Within ML-r2SCAN, a neutral silver-site vacancy in Pt6Ag2Si [P-62m] (Ag-rich growth conditions) is found to have a formation enthalpy of 0.7 eV. Within ML-r2SCAN+rVV10, Y4AsTe2Se [P2/m] is found to have an estimated VBM–CBM gap of 0.0 eV. Within ML-r2SCAN+rVV10 with HSE06 band edges, Fm-3m LiCl(100) on Cmcm Nb3N5(001) is found to have a barrier height for holes going from the film to the substrate of -2.2 eV. Within ML-r2SCAN, the (100) BeAl2Te4 surface [Fd-3m] is found to have an IP of 5.3 eV. PdIn2Se4 [Imma] was studied in ML-r2SCAN+rVV10, where its ΔEf equals -0.5 eV/atom. Within ML-r2SCAN, Ge and Ir on each other's sites in Ba3Ir4Ge4 [I-43m] (charge: 0) is found to have a formation energy of a close antisite pair of 2.1 eV. Within ML-RPBE, the (101) surface of Hf2Pt3 [I4/mmm] is found to have a WF of 4.3 eV. the InAlN (In content 6.25%)/In0.125Al0.4375Ga0.4375N interface grown on ZnO(0001) was studied in ML-HSE06 + spin-orbit coupling (remark: this method failed a lab check), where its barrier height for electrons going from the first layer to the second layer equals -0.8 eV. Within ML-r2SCAN+rVV10, hexagonal MoP(10-10)/rhombohedral NaInS2(10-14) (remark: this method failed a lab check) is found to have a separation work of 0.5 J m⁻². Within ML-r2SCAN, glassy Ge25.4Y10.9O56.7N7 (remark: a learned potential made the glass) is found to have a formation energy per atom of -2.4 eV/atom. the (0001) Ba2NdBiO6 surface [R-3] was studied in ML-r2SCAN, where its E_surf equals 1.2 J m⁻². Within ML-r2SCAN+rVV10, Ba16SiSn8Ge7Te40 [P-31m] is found to have an estimated VBM–CBM gap of 0.5 eV. Pd2N2O7 [C2/m] was studied in ML-HSE06, where its estimated VBM–CBM gap equals 2.7 eV. Within ML-r2SCAN+rVV10, a Sn(100) contact to monolayer MoSi2N4 is found to have a work per unit area to rigidly separate the interface of 0.3 J m⁻². Within ML-PBEsol, MgTi2B6 [P6/mmm] is found to have a ρ(300 K) of 9 μΩ·cm. Within ML-r2SCAN+rVV10, glassy gallium-germanium-selenium (17 at.% Ga, 25 at.% Ge and 58 at.% Se) (remark: a learned potential made the glass) is found to have a Young's modulus E of 28 GPa. Within ML-r2SCAN with HSE06's shift, glassy Al15.6Si13Ba10.9Sr2.5O48.1N9.9 (remark: a learned potential made the glass; this method failed a lab check) is found to have an estimated optical band gap Eg from the Tauc plot of 4.8 eV. Within ML-r2SCAN, Na5GaS4 [P21/m] is found to have a high-frequency dielectric constant ε∞ of 3.6. the (111) Ho3PdC surface [Pm-3m] was studied in ML-r2SCAN, where its r²SCAN adsorption energy of O equals -3.5 eV. Within ML-HSE06, Sr2GaSbS5 [Pnma] is found to have an estimated VBM–CBM gap of 2.9 eV. amorphous In69Si21Zn5Hf5 oxide was studied in ML-r2SCAN+rVV10 (remark: a learned potential made the glass), where its Young's modulus E equals 100 GPa. Within ML-r2SCAN+U and HSE06, CsK2Na3Mo6O12 [P-3m1] is found to have a high-frequency dielectric constant ε∞ of 4.6. A neutral lutetium-site vacancy in Lu6Cu2C [P21/c] (Lu-rich growth conditions) was studied in ML-r2SCAN, where its formation enthalpy equals 2.6 eV. the (010) InPO4 surface [P2/c] was studied in ML-r2SCAN, where its r²SCAN adsorption energy of H equals 0.3 eV.